A fitted model's guesses for possibly hypothetical materials.

Calculations on B16Cs7Ir14N2Na (space group I4/mmm) with ML-r2SCAN+rVV10 yield a modulus of rigidity of 38 GPa.

Calculations on the (10-10) face of Al5GaSb6 (space group P31m) (from the bulk band edges) with ML-HSE yield a valence band maximum below the vacuum level of 5.0 eV.

Calculations on orthorhombic diniobium carbide (100) on a cubic indium antimonide (110) substrate with ML-r2SCAN+rVV10 (remark: this method failed a lab check) yield an ideal work of separation (W_sep) of 2.3 J m-2.

With ML-r²SCAN, we obtain for CaO2Zn (space group Pna2_1) an average lattice thermal conductivity κ_L at 300 K without isotope scattering (Boltzmann transport equation, r2SCAN) of 7 W m⁻¹ K⁻¹.